Surrogate-model predictions

tetragonal ZrO2, +3 state of the interstitial La atom by ML-estimated r2SCAN → migration enthalpy 2.27 eV
TiO2 in I41/amd, Mn atom at an interstitial site [+4], anatase by estimated r2SCAN → migration barrier 1.16 eV
HfO2, +2 state of mobile interstitial Fe, polar orthorhombic by ML-estimated HSE06 → hopping barrier for long-range diffusion 2.76 eV
SiC in F-43m, +1 state of H_C bound to a nearest-neighbour C vacancy, 3C by ML-estimated r2SCAN → long-range migration barrier 3.01 eV
Al2O3, As atom at an interstitial site in charge state +3, corundum by ML-predicted r2SCAN → kinetic barrier to long-range diffusion 3.17 eV
Si, Se_Si–V_Si complex in the -2 charge state, diamond-cubic by ML-estimated r2SCAN → migration energy 1.68 eV